# Learned estimates of DFT results (not simulated directly)

compound; space group; system; method; ionization energy [eV]
Ni3(PO4)2; Cmce; (312) surface; ML-DFT-r2SCAN; 6.99
Ag3VTe4; P-43m; (100) surface; ML-r2SCAN+rVV10; 4.26
AgAcCaTe3; P2_1/m; (001) face; ML-DFT-r2SCAN; 5.23
PuCu2O4; I4_1/a; (211) face; ML-DFT-r2SCAN; 5.07